monoclinic O6Sc3Ti (space group P2_1/m, No. 11), at 300 K by ML-r2SCAN meta-GGA -> phonon thermal conductivity of the isotopically pure crystal 9 W m⁻¹ K⁻¹
monoclinic Ba2N3Nb (space group C2/c, No. 15), at 300 K by ML-r2SCAN meta-GGA -> phonon thermal conductivity of the isotopically pure crystal 1.8 W m⁻¹ K⁻¹
BeTe (space group P63mc), F on Te's site by ML-HSE06 hybrid DFT (remark: further charges may be stable) -> ε(0/-) − Ev 1.9 eV
monoclinic CsF6PuRb2 (space group P2_1/c, No. 14) by ML-r²SCAN+U (remark: without LO-TO splitting) -> highest phonon wavenumber at q = 0 (without LO–TO splitting) 415 cm-1
orthorhombic Ca2S3Sn (space group Immm, No. 71) by ML-r²SCAN+rVV10 -> bulk modulus 62 GPa
tetragonal AlFe6Si (space group P4/mmm, No. 123), (113) slab by ML-r2SCAN meta-GGA -> surface energy 2.3 J/m^2
Y3Ba on amorphous HfSiO4 with 2 O/nm² between them by ML-r2SCAN meta-GGA (remark: a learned potential made the glass) -> unrelaxed W_sep 2.9 J/m^2
amorphous As7Sb30Te30S33 by ML-r²SCAN+D3 (remark: a learned potential made the glass) -> formation energy per atom (ΔEf) -0.1 eV atom⁻¹
monoclinic CdF2Ge2H4Sb4 (space group C2/m, No. 12) by ML-HSE06 hybrid DFT -> optical dielectric constant 8
hexagonal As7Bi4Pt3 (space group P6_3/mmc, No. 194) by ML-r2SCAN meta-GGA -> shear modulus of elasticity 34 GPa
amorphous Zr66Y24Si10 oxide by ML-r²SCAN+rVV10 (remark: a learned potential made the glass) -> formation energy per atom (E_form) -3.7 eV atom⁻¹
Ni2Ga3 contact to GaSb(001) by ML-r2SCAN meta-GGA -> specific interface energy γi 1.0 J/m^2
orthorhombic LaFeO3(100)/tetragonal CuPN2(101) by ML-r²SCAN+rVV10 with HSE06 band edges -> valence band offset (film relative to the substrate) -0.8 eV
monoclinic Ac2K3Se6Y (space group C2/m, No. 12) by ML-r²SCAN+rVV10 -> estimated E_gap 2.7 eV
amorphous SiO2/HfO2 with a dipole layer of Ag oxide by ML-r2SCAN meta-GGA (remark: a learned potential made the glass; this method failed a lab check; the HfO2 is largely crystalline) -> threshold voltage shift -0.95 V
orthorhombic CaGaInPt2 (space group C222_1, No. 20) by ML-r2SCAN meta-GGA -> estimated E_gap 0.0 eV
Ir(111) deposited on Nb-ended Nb2AlC(0001) by ML-r²SCAN+rVV10 (remark: this method failed a lab check) -> reversible work per unit area to separate the interface into two free surfaces 6.3 J/m^2
orthorhombic ordered W0.6Mo0.4O3 (space group Pnma, No. 62) by ML-HSE06 hybrid DFT -> estimated E_gap 2.8 eV
tetragonal LiMn4Sn3 (space group I4/mmm, No. 139), (105) slab by ML-r2SCAN meta-GGA -> E_vac − EF 4.1 eV
ErS contact to c-BN(110) by ML-r²SCAN with HSE06 band edges (remark: this method failed a lab check; 4f levels left out) -> Ec − EF at the interface 2.3 eV
PrO(NO3) (space group P-62c) by ML-r2SCAN meta-GGA -> shear modulus of elasticity 37 GPa
trigonal Ca3Ga2O9Os (space group P-3m1, No. 164) by ML-r²SCAN+U -> bare plasma frequency ωpl 0.9 eV
K2NaHF6 (space group Cmm2) by ML-r2SCAN meta-GGA -> E_form -2.3 eV atom⁻¹
amorphous Ga3Sb25Te58Se14 by ML-r²SCAN+D3 (remark: a learned potential made the glass) -> estimated gap without tail states 1.0 eV